# Learned estimates of DFT results

When monoclinic Ba1 F6 Mn1 Na1 in No. 5 is calculated with ML-r2SCAN+U and HSE06, the electronic permittivity is 2.11.
When orthorhombic Ag2 O4 Se1 in No. 62 is calculated with ML-DFT-HSE06, the electronic permittivity is 3.47.
We ran ML-r2SCAN and HSE06 on Sr8InBi4As3O24 in P21/c and found that its electronic permittivity is 4.75.
We ran ML-r2SCAN and r2SCAN+rVV10 on NaLiS in P4/nmm and found that its electronic permittivity is 3.57.
When tetragonal Ge3 O4 Se4 Si1 in No. 81 is calculated with ML-r2SCANh, the electronic permittivity is 3.91.
When orthorhombic In6 Mn1 O12 Te2 in No. 30 is calculated with ML-r2SCAN and r2SCAN+rVV10, the electronic permittivity is 4.89.
We ran ML-DFT-r2SCAN on monoclinic N6 Na3 Ta1 U2 in No. 12 and found that its electronic permittivity is 6.83.
We ran ML-r2SCAN and r2SCAN+rVV10 on monoclinic Ge1 Li2 Se2 in No. 11 and found that its electronic permittivity is 7.82.